Machine-learning estimates, not calculations

When a BP (100)/BaF$_{2}$ (110) stack is calculated with ML-r²SCAN+rVV10, the work of separation W$_{sep}$ is 1.1 J/m².
We ran ML-r²SCAN+rVV10 on Pm-3m PdCu3(100) on Pnma CaSnO3(010) (remark: this method failed a lab check: work of separation) and found that its work of separation W$_{sep}$ is 1.9 J/m².
When a TiH$_{2}$ (101)/BaO (100) stack is calculated with ML-r²SCAN+rVV10 (remark: this method failed a lab check: work of separation), the work of separation W$_{sep}$ is 0.6 J/m².
We ran ML-r²SCAN+rVV10 on a MgO$_{2}$H$_{2}$ (0001)/YScO$_{3}$ (100) stack and found that its work of separation W$_{sep}$ is 0.8 J/m².
When a TiTc (111)/hexagonal BN (0001) stack is calculated with ML-r²SCAN+rVV10 (remark: this method failed a lab check: work of separation), the work of separation W$_{sep}$ is 0.9 J/m².
We ran ML-r²SCAN+rVV10 on a TbMg (110)/DyNiSb (110) stack (remark: this method failed a lab check: work of separation) and found that its work of separation W$_{sep}$ is 1.9 J/m².
We ran ML-r²SCAN+rVV10 on a cubic GeTe (110)/KAuO$_{2}$ (001) stack and found that its work of separation W$_{sep}$ is 0.3 J/m².
We ran ML-r²SCAN+rVV10 on a Ta$_{6}$S (10$\bar{1}$)/t-HfO$_{2}$ (100) stack (remark: this method failed a lab check: work of separation) and found that its work of separation W$_{sep}$ is 2 J/m².
When a NbIr (110)/Y$_{4}$C$_{5}$ (110) stack is calculated with ML-r²SCAN+rVV10, the work of separation W$_{sep}$ is 3 J/m².
When Fe (110) in contact with OsO$_{2}$ (110) is calculated with ML-r²SCAN+rVV10 (remark: this method has passed no lab check, and failed one on pairs that react), the work of separation W$_{sep}$ is 3.4 J/m².
We ran ML-r²SCAN+rVV10 on a BaNb$_{4}$O$_{6}$ (001)/YCuO$_{2}$ (11$\bar{2}$2) stack (remark: this method failed a lab check: work of separation) and found that its work of separation W$_{sep}$ is 1.5 J/m².
We ran ML-r²SCAN+rVV10 on Pm-3m LaPb3(111) on Fm-3m Ir(111) and found that its work of separation W$_{sep}$ is 3.1 J/m².